ML-r2SCAN+rVV10 with HSE06 band edges gives Au(001) on AlN(10−10) (wurtzite structure) an electron barrier of 3.4 eV.
ML-r2SCAN+rVV10 with HSE06 band edges predicts that a Pd (111) coating on ZnGa2O4 (001) has an electron barrier of 1.7 eV.
ML-r2SCAN+rVV10 with HSE06 band edges predicts that CuPd(110) on Li2CO3(001) (zabuyelite structure) has an electron barrier of 4.2 eV.
ML-r2SCAN+rVV10 with HSE06 band edges gives an Ir (111) coating on SrO-terminated SrTiO3 (001) an electron barrier of 1.8 eV.
ML-r2SCAN+rVV10 with HSE06 band edges gives NiAl(110) on PbWO4(001) (scheelite structure) an electron barrier of 1.3 eV.
ML-r2SCAN+rVV10 with HSE06 band edges predicts that an Os (0001) coating on Sr-terminated SrHfO3 (010) has an electron barrier of 2.7 eV.
ML-r2SCAN+rVV10 with HSE06 band edges predicts that Ir(001) on KCl(001) (rock salt structure) has an electron barrier of 3.2 eV.
ML-r2SCAN+rVV10 with HSE06 band edges predicts that a NiAl (110) coating on AlF3 (01−12) has an electron barrier of 2.1 eV.
ML-r2SCAN+rVV10 with HSE06 band edges gives Al(111) on WO3(−101) (monoclinic tungsten trioxide structure) an electron barrier of -0.1 eV.
ML-r2SCAN+rVV10 with HSE06 band edges predicts that a Cu (001) coating on Y2SiO5 (001) has an electron barrier of 3.2 eV.
ML-r2SCAN+rVV10 with HSE06 band edges gives a Cu (001) coating on YF3 (001) an electron barrier of 4.2 eV.
ML-r2SCAN+rVV10 with HSE06 band edges predicts that a Sb (0001) coating on CaWO4 (112) has an electron barrier of 1.4 eV.
ML-r2SCAN+rVV10 with HSE06 band edges gives a CoAl (110) coating on CaMoO4 (001) an electron barrier of 0.6 eV.
ML-r2SCAN+rVV10 with HSE06 band edges gives Sc(0001) on CaO(001) (rock salt structure) an electron barrier of 1.0 eV.
ML-r2SCAN+rVV10 with HSE06 band edges predicts that a TiN (001) coating on Nb2O5 (100) has an electron barrier of 0.4 eV.
ML-r2SCAN+rVV10 with HSE06 band edges predicts that a W (110) coating on baddeleyite-type ZrO2 (−111) has an electron barrier of 1.5 eV.